Values estimated by a neural network for real and hypothetical materials (not first-principles results):

With ML-DFT-r2SCAN, we obtain for Ag2HgSiSe3S in No. 5 (remark: without LO-TO splitting) a maximum zone-center phonon frequency (no LO-TO splitting) of 494 cm⁻¹.